Values estimated by a neural network (not simulated directly):

We ran ML-r2SCAN+rVV10 on bilayer Bi2O3 (remark: this method failed a lab check) and found that its work of separation W_sep is 0.414 J/m^2.
When the NbNiTe2 bilayer is calculated with ML-r2SCAN+rVV10 (remark: this method failed a lab check), the work of separation W_sep is 0.374 J/m^2.
When the HfNCl bilayer is calculated with ML-r2SCAN+rVV10 (remark: this method failed a lab check), the work of separation W_sep is 0.251 J/m^2.
We ran ML-r2SCAN+rVV10 on the MnF4 bilayer (remark: this method failed a lab check) and found that its work of separation W_sep is 0.275 J/m^2.
We ran ML-r2SCAN+rVV10 on bilayer ThNCl (remark: this method failed a lab check) and found that its work of separation W_sep is 0.422 J/m^2.
We ran ML-r2SCAN+rVV10 on the WS2 bilayer (remark: this method failed a lab check) and found that its work of separation W_sep is 0.344 J/m^2.
We ran ML-r2SCAN+rVV10 on the Ni2BiTe2 bilayer (remark: this method failed a lab check) and found that its work of separation W_sep is 0.443 J/m^2.
We ran ML-r2SCAN+rVV10 on the NbTe3 bilayer (remark: this method failed a lab check) and found that its work of separation W_sep is 0.409 J/m^2.
When bilayer Mg2Al2Te5 is calculated with ML-r2SCAN+rVV10 (remark: this method failed a lab check), the work of separation W_sep is 0.227 J/m^2.
When the TaS2Br2 bilayer is calculated with ML-r2SCAN+rVV10 (remark: this method failed a lab check), the work of separation W_sep is 0.224 J/m^2.
When the AuNaCl4 bilayer is calculated with ML-r2SCAN+rVV10 (remark: this method failed a lab check), the work of separation W_sep is 0.217 J/m^2.
We ran ML-r2SCAN+rVV10 on bilayer PbCl2 (remark: this method failed a lab check) and found that its work of separation W_sep is 0.254 J/m^2.